Crystal; Space group; Functional; Hole mass [m_e]
Br2SSr2; P-3m1, no. 164; ML-r2SCAN+rVV10; 1.76
GeO7Si2Ti; Fd-3m, no. 227; ML-r2SCAN+U; 2.34
C20H16N2O; P-1, no. 2; ML-r2SCAN+rVV10; 8.8
indium fluoride; P6122, no. 178; ML-r2SCAN+rVV10; 6.7